Machine-learning estimates for possibly hypothetical materials (not simulated directly)

Crystal  Symmetry  Method  Vibrational Helmholtz free energy at 1000 K [meV per atom]
Li₂W₂O₇ (lithium ditungstate)  C2, no. 5  ML-r2SCAN  -195
RbKAuBi  Pbcm, no. 57  ML-r²SCAN+rVV10  -619
Fe₇O₈  P-1, no. 2  ML-r²SCAN+U  -239
LaNaW₂O₈  P2/c, no. 13  ML-r2SCAN  -239